amorphous Zr53Hf47 oxynitride with 31% N
functional: ML-r2SCAN+rVV10
remark: a learned potential made the glass
energy of formation ΔEf: -3.0 eV per atom

amorphous Co92Zr8
functional: ML-DFT (r2SCAN)
remark: a learned potential made the glass
energy of formation ΔEf: 0.0 eV per atom

amorphous B77Si18O5 at 2.063 g/cm³
functional: ML-r2SCAN+rVV10
remark: a learned potential made the glass
energy of formation ΔEf: 0.1 eV per atom

amorphous Ta0.76Si0.24OxNy (N/(N+O) = 0.5)
functional: ML-r2SCAN+rVV10
remark: a learned potential made the glass
energy of formation ΔEf: -2.1 eV per atom

amorphous Ga43Te54Ge3
functional: ML-r2SCAN+rVV10
remark: a learned potential made the glass
energy of formation ΔEf: -0.3 eV per atom

amorphous Co7Fe62Nb16P15
functional: ML-DFT (r2SCAN)
remark: a learned potential made the glass
energy of formation ΔEf: -0.1 eV per atom

amorphous Ge75Nb17H8 at 2.191 g/cm³
functional: ML-r2SCAN+rVV10
remark: a learned potential made the glass
energy of formation ΔEf: 0.2 eV per atom

amorphous Al0.86P0.14O1.64
functional: ML-r2SCAN+rVV10
remark: a learned potential made the glass
energy of formation ΔEf: -3.1 eV per atom

amorphous Sb5Se43Si40Te12
functional: ML-r2SCAN+rVV10
remark: a learned potential made the glass
energy of formation ΔEf: -0.2 eV per atom

amorphous Se52Ti37W11
functional: ML-r2SCAN+rVV10
remark: a learned potential made the glass
energy of formation ΔEf: -0.9 eV per atom

amorphous Ge39Sb8Se13Te40
functional: ML-r2SCAN+rVV10
remark: a learned potential made the glass
energy of formation ΔEf: 0.0 eV per atom

amorphous Fe43Ni50Ta7
functional: ML-DFT (r2SCAN)
remark: a learned potential made the glass
energy of formation ΔEf: 0.0 eV per atom

amorphous LaOxNy (N/(N+O) = 0.85)
functional: ML-r2SCAN+rVV10
remark: a learned potential made the glass
energy of formation ΔEf: -1.8 eV per atom

amorphous Ir34Pt7W59
functional: ML-DFT (r2SCAN)
remark: a learned potential made the glass
energy of formation ΔEf: 0.1 eV per atom

amorphous Se59Zn27Sn14 oxide
functional: ML-r2SCAN+rVV10
remark: a learned potential made the glass
energy of formation ΔEf: -1.3 eV per atom

amorphous Bi0.46Zr0.31Mg0.23O1.54
functional: ML-r2SCAN+rVV10
remark: a learned potential made the glass
energy of formation ΔEf: -2.4 eV per atom

amorphous Si24W76
functional: ML-DFT (r2SCAN)
remark: a learned potential made the glass
energy of formation ΔEf: 0.2 eV per atom

amorphous Zr0.71Al0.29OxNy (N/(N+O) = 0.59)
functional: ML-r2SCAN+rVV10
remark: a learned potential made the glass
energy of formation ΔEf: -2.3 eV per atom

amorphous Y (density 3.639 g/cm³)
functional: ML-r2SCAN+rVV10
remark: a learned potential made the glass
energy of formation ΔEf: 0.1 eV per atom

amorphous Ni11P10W79
functional: ML-DFT (r2SCAN)
remark: a learned potential made the glass
energy of formation ΔEf: 0.3 eV per atom

amorphous Mg0.39Ta0.35La0.26O1.655
functional: ML-r2SCAN+rVV10
remark: a learned potential made the glass
energy of formation ΔEf: -3.2 eV per atom

amorphous Al50Hf28Ba22 oxide
functional: ML-r2SCAN+rVV10
remark: a learned potential made the glass
energy of formation ΔEf: -3.4 eV per atom

amorphous Si0.73C0.27 (density 2.380 g/cm³)
functional: ML-r2SCAN+rVV10
remark: a learned potential made the glass
energy of formation ΔEf: 0.3 eV per atom

amorphous Ta0.69Mg0.22Al0.09O2.08
functional: ML-r2SCAN+rVV10
remark: a learned potential made the glass
energy of formation ΔEf: -3.1 eV per atom